compound & space group & system & theory & remark & defect formation energy at mid-gap under the most favorable growth conditions [eV] \\
\hline
CdInAsS & R3m & Y on Cd's site & an ML model of the study of a defect (r²SCAN+rVV10, against HSE06's band edges, with one trapped carrier's self-interaction removed) & further charges may be stable & 1.05 \\
InSiAs & Imm2 & Ni interstitial defect & an ML model of the study of a defect (r²SCAN+rVV10, against HSE06's band edges) & further charges may be stable & 1.91 \\